Surrogate-model predictions

With ML-r2SCAN+rVV10, we obtain for IrO2(110) (P42/mnm) on a Cu(110) (Fm-3m) substrate a work of separation W_sep of 2.4 J m-2.

Calculations on Ni(001) on GeO2(100) (rutile structure) with ML-r2SCAN+rVV10 (remark: this method failed a lab check: a work of adhesion's change between two substrates) yield a work of separation W_sep of 1.6 J m-2.

Calculations on Mo2N(001) (I41/amd) on a Sr3P4(100) (Fdd2) substrate with ML-r2SCAN+rVV10 (remark: this method failed a lab check: work of separation) yield a work of separation W_sep of 2.6 J m-2.

Calculations on Mo(110) (Im-3m) on a CuSe2(010) (Pnnm) substrate with ML-r2SCAN+rVV10 yield a work of separation W_sep of 3.3 J m-2.

With ML-r2SCAN+rVV10, we obtain for Sr(001) on CoSi2(111) (fluorite structure) (remark: this method has passed no lab check, and failed one on pairs that react) a work of separation W_sep of 2 J m-2.

Calculations on Cmcm ZrSi2(010) on Ima2 Sr2In2O5(100) with ML-r2SCAN+rVV10 (remark: this method failed a lab check: work of separation) yield a work of separation W_sep of 3.4 J m-2.

With ML-r2SCAN+rVV10, we obtain for Bi2O2Te(101) (I4/mmm) on an InVO4(010) (Cmcm) substrate a work of separation W_sep of 0.6 J m-2.

With ML-r2SCAN+rVV10, we obtain for P63/mmc Re(0001) on P6/mmm NdGa2(0001) a work of separation W_sep of 3.6 J m-2.

With ML-r2SCAN+rVV10, we obtain for LiPb(10-11) (R-3m) on a Sm2O2S(0001) (P-3m1) substrate (remark: this method failed a lab check: work of separation) a work of separation W_sep of 0.9 J m-2.

Calculations on PrCd(111) (Pm-3m) on a TaTe2(20-1) (C2/m) substrate with ML-r2SCAN+rVV10 yield a work of separation W_sep of 1.4 J m-2.

Calculations on TiSi2(001) (Cmcm) on a Mo(100) (Im-3m) substrate with ML-r2SCAN+rVV10 yield a work of separation W_sep of 4.4 J m-2.

Calculations on NbPd3(112) (I4/mmm) on a LiO(0001) (P63/mmc) substrate with ML-r2SCAN+rVV10 (remark: this method failed a lab check: work of separation) yield a work of separation W_sep of 1.2 J m-2.

With ML-r2SCAN+rVV10, we obtain for Nb5N6(10-10) (P63/mcm) on a HfW2(100) (Fd-3m) substrate a work of separation W_sep of 4.9 J m-2.

With ML-r2SCAN+rVV10, we obtain for P6/mmm YCo5(0001) on Pmc21 AlInN2(110) [wurtzite (10-10)] (remark: this method failed a lab check: work of separation) a work of separation W_sep of 2.4 J m-2.

Calculations on Sm2O2Se(01-11) (P-3m1) on a BaMg2Bi2(10-11) (P-3m1) substrate with ML-r2SCAN+rVV10 yield a work of separation W_sep of 0.6 J m-2.

With ML-r2SCAN+rVV10, we obtain for HgIn(01-12) (R-3m) on a Cs2TeBr6(111) (Fm-3m) substrate (remark: this method failed a lab check: work of separation) a work of separation W_sep of 0.3 J m-2.

Calculations on Pt2Ge(10-10) (P-62m) on a Ni3Si(100) (Pm-3m) substrate with ML-r2SCAN+rVV10 yield a work of separation W_sep of 4.5 J m-2.

With ML-r2SCAN+rVV10, we obtain for Y4C5(010) (Pbam) on a PbCl2(001) (Pnma) substrate (remark: this method failed a lab check: work of separation) a work of separation W_sep of 1.3 J m-2.

With ML-r2SCAN+rVV10, we obtain for Ta2GaC(0001) (P63/mmc) on a SnO2(100) (P42/mnm) substrate (remark: this method failed a lab check: work of separation) a work of separation W_sep of 4.3 J m-2.

Calculations on TaB2(10-11) (P6/mmm) on a MnTiO3(0001) (R-3) substrate with ML-r2SCAN+rVV10 (remark: this method failed a lab check: work of separation) yield a work of separation W_sep of 1.3 J m-2.

Calculations on HoS(100) (Fm-3m) on a Cu2CdSnTe4(001) (I-42m) substrate with ML-r2SCAN+rVV10 (remark: this method failed a lab check: work of separation) yield a work of separation W_sep of 1 J m-2.

With ML-r2SCAN+rVV10, we obtain for Pd3P2S8(0001) (P-3m1) on an InN(0001)B (P63mc) substrate a work of separation W_sep of 0.7 J m-2.

With ML-r2SCAN+rVV10, we obtain for TiIr3(110) (Pm-3m) on an AlInN2(100) (Pmc21) [wurtzite (11-20)] substrate (remark: this method failed a lab check: work of separation) a work of separation W_sep of 2.7 J m-2.

Calculations on LiH(100) (Fm-3m) on a Ba2NF(01-12) (R-3m) substrate with ML-r2SCAN+rVV10 yield a work of separation W_sep of 0.2 J m-2.

With ML-r2SCAN+rVV10, we obtain for InTe(111) (Fm-3m) on a Ti3Al(0001) (P63/mmc) substrate a work of separation W_sep of 2.1 J m-2.

Calculations on Si(110) (Fd-3m) on an AlNbO4(20-1) (C2/m) substrate with ML-r2SCAN+rVV10 yield a work of separation W_sep of 0.8 J m-2.

Calculations on InI(010) (Cmcm) on a Rb2P3(001) (Fmmm) substrate with ML-r2SCAN+rVV10 yield a work of separation W_sep of 0.3 J m-2.

Calculations on ScNbO4(110) (P2/c) on a HfZrO4(001) (P21) [ferroelectric hafnia (100)] substrate with ML-r2SCAN+rVV10 yield a work of separation W_sep of 1.5 J m-2.

With ML-r2SCAN+rVV10, we obtain for Ru2Si(001) (Pnma) on an As2Te3(100) (C2/m) substrate (remark: this method failed a lab check: work of separation) a work of separation W_sep of 1.6 J m-2.

With ML-r2SCAN+rVV10, we obtain for Sb2TeSe2(0001) (R3m) on a Sr4P2O(101) (I4/mmm) substrate a work of separation W_sep of 0.6 J m-2.

Calculations on P-421c Pd4S(100) on P21/c Pb2O3(100) with ML-r2SCAN+rVV10 (remark: this method failed a lab check: work of separation) yield a work of separation W_sep of 1.5 J m-2.

Calculations on Cd(10-10) (P63/mmc) on a CdTe(110) (F-43m) substrate with ML-r2SCAN+rVV10 (remark: this method failed a lab check: work of separation) yield a work of separation W_sep of 0.5 J m-2.